Learned estimates of DFT results for materials that may not exist

formula  symmetry  functional  mean electron mass [m_e]
Au5 O10 Sc3 Tl2  C2/m  ML-r2SCAN+rVV10  0.54
Ca4 N4 Zr1  C2/m  ML-r²SCAN  0.45
La2 Se7 Sr1 Zn3  Pm  ML-r2SCAN+rVV10  0.46
CuInTiS3  P21/m  ML-r²SCAN  1.23
C20H18CdSb8Be10  P-1  ML-r2SCAN+rVV10  0.89
Ba5 S17 Y8  C2/c  ML-r2SCAN+rVV10  0.72
Fr1 Se3 Y1 Zn1  Cmcm  ML-r2SCAN+rVV10  0.57
C12H13FOSe  P21  ML-r2SCAN+rVV10  4.9
At1 Cd2 P1  I-42d  ML-r2SCAN+rVV10  0.100
Ga3 O5 Rb1  P21/c  ML-r2SCAN+rVV10  0.36
Ag2 Ca3 Ge4 O14  C2/c  ML-r²SCAN  10.5
Fe(NO3)2  P21/c  ML-r2SCAN+U, without spin-orbit coupling, over all directions  5.8